Task: estimate the ML-r²SCAN+rVV10 result for a-Ta₀.₅₆Hf₀.₂Si₀.₁₂Ti₀.₁₂O₂.₂₈ (remark: a learned potential made the glass).
Answer: Young's modulus E 97 GPa